# Surrogate-model predictions for materials that may not exist

Y₂GaSe in P6₃/mmc | ML-r2SCAN meta-GGA | R(550 nm): 42 %
Ba2NiSb in Amm2 | ML-r2SCAN+rVV10 | R(550 nm): 40 %
MgIr2Cu3Si2 in P3m1 | ML-r2SCAN meta-GGA | R(550 nm): 50 %
La₂Ni₄ZnS₃ in P-4m2 | ML-r2SCAN meta-GGA | R(550 nm): 44 %
Ca₂CuAu₂ in C2/m | ML-r2SCAN meta-GGA | R(550 nm): 57 %
ZrTaGe₈Ir₂ in I-4 | ML-r2SCAN meta-GGA | R(550 nm): 56 %
Sr₃La₂Al₄Zn₂Ga₉Pt₂ in R3m | ML-r2SCAN meta-GGA | R(550 nm): 57 %
CuAg₂ in P6₂22 | ML-r2SCAN meta-GGA | R(550 nm): 83 %
Sc₂Pt₂Mg₁₅ in R-3m | ML-r2SCAN meta-GGA | R(550 nm): 65 %
V₄Ru₃Pt in Pmmm | ML-r2SCAN meta-GGA | R(550 nm): 60 %
Zr₂Nb₆Au in P-1 | ML-r2SCAN meta-GGA | R(550 nm): 61 %
ScMgIrNi in P4mm | ML-r2SCAN meta-GGA | R(550 nm): 57 %
Sr₃Al₂CuSb₁₈ in Pmma | ML-r2SCAN meta-GGA | R(550 nm): 58 %
Ca₃Mg₁₅Ga₈Ag₃ in Cm | ML-r2SCAN meta-GGA | R(550 nm): 69 %
Cu₂Sn₂TePd₂Au in R-3m | ML-r2SCAN meta-GGA | R(550 nm): 59 %
BaCa3Zn2 in P4mm | ML-r2SCAN meta-GGA | R(550 nm): 65 %